Estimates, from a fitted model

Table. ML-estimated E_g [eV].
Ba₂SmCrSe₅ | 1.27
Li3NdAs2 | 0.89
RbMn₂Br₃ | 2.80
Cs₀.₇Rb₀.₃SnI₃ | 1.36
KSr₄Nb₅O₁₇ | 3.53
NiBr₀.₃Cl₁.₇ | 3.20
Sr₅Sn₂N₆ | 1.41
Sn₀.₉₁Al₀.₀₉O₂ | 4.04
Ge₀.₉Sn₀.₁S | 1.51
Na₀.₁₃Cu₀.₈₇In₅S₈ | 1.49
Tl₂InAgBr₆ | 2.58
GaBiSe₃ | 1.26
Tm₀.₄Y₀.₆FeO₂ | 1.70
GeSbSI5 | 1.87
WSe1.95S0.05 | 1.61
hexagonal La₃AlHgS₇ (#173) | 2.71